| Compound | Space group | Case | Theory | Remark | Result |
|---|---|---|---|---|---|
| monoclinic Zn₂SnSi₂O₈ | P2₁, no. 4 | - | ML-r2SCAN+U | - | shear modulus 49 GPa |
| orthorhombic Cs₇Y₇Nb₂Co₇Se₃₀ | Cmcm, no. 63 | - | ML-r2SCAN+rVV10 | without LO-TO splitting | top optical phonon 317 cm-1 |
| cubic WMn₃Ni₁₂ | Im3̄m, no. 229 | (100) facet | ML-r²SCAN | - | surface energy 2.59 J/m2 |
| crystalline W3VN4 on amorphous HfO2 | - | - | ML-r²SCAN | a learned potential made the glass; this method failed a lab check | effective work function 4.36 eV |
| tetragonal MnAlV₂Ga₃Os₄ | I4/mmm, no. 139 | - | ML-PBEsol+SOC | - | phonon-limited resistivity at 300 K 35.5 μΩ cm |
| C6H5NS4 | P21/c | - | ML-r2SCAN+rVV10 | - | hole mass 5.3 m_e |
| IrSbS | Pbca | interstitial H, in the growth that favours it most | ML-r2SCAN with HSE06 band edges | further charges may be stable | formation energy with Fermi level in mid gap 1.62 eV |
| monoclinic CsAs₃S₂ | C2/m, no. 12 | - | ML-r²SCAN | - | electronic permittivity by r2SCAN 5.48 |
| rhombohedral CaY₃FeCuGe₂Ir | R3̄m, no. 166 | - | ML-r²SCAN | - | plasma frequency 2.00 eV |
| triclinic C₁₂H₁₆FNO₄ | P1̄, no. 2 | - | ML-r2SCAN+rVV10 | - | hole mass 12.9 m_e |
| hexagonal AgScS₂ | P6₃/mmc, no. 194 | (0001) facet | ML-r²SCAN | - | ionization energy 4.73 eV |
| P42/mnm MoO2(100) on Pnma GeS(100) | - | - | ML-r2SCAN+rVV10 with HSE06 band edges | this method failed a lab check | electron barrier 1.72 eV |